Estimates for ideal, clean interfaces

- Ta2B(101) grown on WC(10-10): ML-r2SCAN+rVV10 work of interfacial separation 4.89 J/m^2
- Au(111)–B-terminated Mo2B(001) (CuAl2 structure) interface: ML-r2SCAN+rVV10 (remark: this method has passed no lab check, and failed one on pairs that react) work of separation (WoS) 2.79 J/m^2
- MoB(001) grown on TiSi(001): ML-r2SCAN+rVV10 work of interfacial separation 3.25 J/m^2
- Fd-3m YIr2(110) on P21/c ZnAs2(100): ML-r2SCAN+rVV10 (remark: this method failed a lab check: work of separation) work of interfacial separation 2.68 J/m^2
- RhF3(01-12) grown on TeO3(01-12): ML-r2SCAN+rVV10 work of interfacial separation 2.75 J/m^2
- Fm-3m NaI(100) on P63mc BeO(11-20): ML-r2SCAN+rVV10 work of interfacial separation 0.29 J/m^2
- Pt2Ge(10-10) grown on NbSe3(001): ML-r2SCAN+rVV10 work of interfacial separation 1.16 J/m^2
- hexagonal Co(0001) grown on PdSi(101): ML-r2SCAN+rVV10 work of interfacial separation 3.45 J/m^2
- Cmcm ScGe2(010) on Pm-3m ScAl3(100): ML-r2SCAN+rVV10 work of interfacial separation 2.5 J/m^2
- Ge(100) grown on InGaP2(001) [zincblende (100)]: ML-r2SCAN+rVV10 work of interfacial separation 1.7 J/m^2
- Im-3m Cr(100) on Fm-3m Th(110): ML-r2SCAN+rVV10 work of interfacial separation 2.36 J/m^2
- Mg3Sb2(01-11) grown on Cu2CdSnTe4(001): ML-r2SCAN+rVV10 work of interfacial separation 0.32 J/m^2
- SrAg5(0001) grown on Ba5Ta4O15(0001): ML-r2SCAN+rVV10 (remark: this method failed a lab check: work of separation) work of interfacial separation 1.07 J/m^2
- CoGe(110) grown on NiMnSb(111): ML-r2SCAN+rVV10 work of interfacial separation 3.38 J/m^2
- F-43m InSb(100) on I41/amd Mg2NF(001): ML-r2SCAN+rVV10 work of interfacial separation 0.65 J/m^2
- LuRh2(110) grown on PtCoO2(0001): ML-r2SCAN+rVV10 work of interfacial separation 5.41 J/m^2